Within an ML model of a learned potential, amorphous Al49Si20Ta20Ti11 oxide is found to have a density ρ of 3.89 g/cc.

melt-quenched amorphous Ge13Si25Ga25S37 was studied in an ML model of a learned potential, where its density ρ equals 3.39 g/cc.